Formula, Space group, System, Method, Remark, Result
melt-quenched amorphous MgO-Ga2O3 (molar ratio 72.6:27.4), -, -, ML-r²SCAN+rVV10, a learned potential made the glass, Young's modulus 118 GPa
"P-6m2 WN(0001)/Fm-3m LiI(100), fit 2", -, -, ML-r²SCAN+rVV10 with HSE06 band edges, this method failed a lab check, barrier height ΦBn 2.05 eV
C16H26N2O7, "P1, no. 1", (1 -1 1)-oriented surface, ML-r2SCAN meta-GGA, -, ionization potential 5.75 eV
ZnBe2Se3, "Cc, no. 9", substitutional lithium on the beryllium site, ML-r²SCAN with HSE06 band edges, further charges may be stable, acceptor ionization energy (-/0) 0.21 eV
bilayer PdP, -, -, ML-r²SCAN+rVV10, this method failed a lab check, W_sep 0.488 J m⁻²
AlVO4, "I-4, no. 82", substitutional molybdenum on the vanadium site, ML-DD-RSH-CAM, further charges may be stable, (0/+) donor level above the valence band 5.51 eV
LiHfS2, "P63/mmc, no. 194", (0001)-oriented surface, an ML model of the study of adsorption in HSE06 (starting from r²SCAN+rVV10's structures), -, HSE06-calculated hydrogen adsorption energy ΔE_H 0.46 eV
amorphous La58Si26Y16 oxynitride with 35% N, -, -, ML-r2SCAN meta-GGA, a learned potential made the glass, estimated electronic band gap taking tail states into account 2.78 eV
Bi3OTe3, "P63/m, no. 176", "neutral vacancy on the bismuth sublattice, under bismuth-rich conditions", ML-r²SCAN+rVV10, -, E_f -0.31 eV
KNa2TlCl4, "P2/m, no. 10", -, ML-r²SCAN+rVV10, -, average electron effective mass 0.71 m_e
Im-3m W(110) grown on P42/mnm RuO2(110), -, -, ML-r²SCAN+rVV10, this method failed a lab check, ideal work of separation 4.11 J m⁻²
Fe2ScSe4, P-1, As on Se's site, ML-HSE06 hybrid DFT, further charges may be stable, (0/+) donor level above the valence band 0.24 eV
NiGaSi, "Cmcm, no. 63", (1 1 1)-oriented surface, ML-r2SCAN meta-GGA, -, work function 4.59 eV
Ca0.8Al0.2O1.1 in contact with GaN, -, -, ML-r²SCAN with hybrid band edges, a learned potential made the glass; this method failed a lab check, conduction-edge offset (barrier for electrons) 1.38 eV
"Im-3m Li(110) grown on Pmn21 Cu2CdSiS4(010), fit 3", -, -, ML-r²SCAN+rVV10, this method failed a lab check, ideal work of separation 1.11 J m⁻²
GaAs/In0.4375Al0.5625As0.4375P0.5625 heterojunction (substrate: Si0.21875Ge0.78125(001)), -, -, ML-HSE06 + spin-orbit coupling, this method failed a lab check, CBO (In0.4375Al0.5625As0.4375P0.5625 − GaAs) 0.15 eV